Estimates for ideal, clean interfaces

calcium(110) (Fm-3m) grown on molybdenum mononitride (10-10) (P6_3mc); estimated r2SCAN+rVV10; work of separation 2.17 J/m²
ceria(110) (Fm-3m) grown on CZTSe(100) (I-4); estimated r2SCAN+rVV10; work of separation 0.41 J/m²
iron(100) (Im-3m) grown on boron(11-20) (R-3m); estimated r2SCAN+rVV10 (remark: this method failed a lab check: work of separation); work of separation 3.8 J/m²
CuAu3(110) (Pm-3m) grown on NbPd3(001) (I4/mmm); estimated r2SCAN+rVV10; work of separation 3.75 J/m²
Cmcm TiSi2(001) on I41/amd YSi2(001); estimated r2SCAN+rVV10; work of separation 2.09 J/m²
Pd13Te3(111) (Fd-3m) grown on HoTl(111) (Pm-3m); estimated r2SCAN+rVV10; work of separation 3.69 J/m²
YPd3(110) (Pm-3m) grown on lanthanum gallate (100) (Pnma); estimated r2SCAN+rVV10 (remark: this method failed a lab check: work of separation); work of separation 2.17 J/m²
molybdenum dioxide (010) (P2_1/c) grown on Ti5Al2C3(0001) (R-3m); estimated r2SCAN+rVV10; work of separation 4.05 J/m²
protactinium(110) (I4/mmm) grown on copper indium diselenide (110) (I-42d); estimated r2SCAN+rVV10 (remark: this method failed a lab check: work of separation); work of separation 2.24 J/m²
aluminum arsenide (110) (F-43m) grown on silver sulfate (011) (Fddd); estimated r2SCAN+rVV10; work of separation 1.64 J/m²
P21/c Pt5Se4(001) on P63/mcm Zr5Si3(10-10); estimated r2SCAN+rVV10; work of separation 3.27 J/m²
discandium carbide (01-11) (P-3m1) grown on lead titanate (100) (P4mm); estimated r2SCAN+rVV10 (remark: this method failed a lab check: work of separation); work of separation 2.38 J/m²
dititanium oxide (0001) (P-3m1) grown on CuBSe2(101) (I-42d); estimated r2SCAN+rVV10 (remark: this method failed a lab check: work of separation); work of separation 2.96 J/m²
HZO(001) (P-1) [baddeleyite (001)] grown on calcium oxide (100) (Fm-3m); estimated r2SCAN+rVV10; work of separation 1.3 J/m²
indium(110) (I4/mmm) grown on tungsten carbide (10-11) (P-6m2); estimated r2SCAN+rVV10; work of separation 2.46 J/m²
molybdenum phosphide (10-11) (P-6m2) grown on tin monosulfide (100) (Pnma); estimated r2SCAN+rVV10 (remark: this method failed a lab check: work of separation); work of separation 1.46 J/m²